- film of Pd(111) on TiAl-terminated Ti₃AlN(111): ML-r2SCAN+rVV10 (remark: this method failed a lab check) work of separation 5.5 J/m²
- SrAs₂O₄ [I4₁]: ML-DFT-r2SCAN electronic dielectric constant 3.3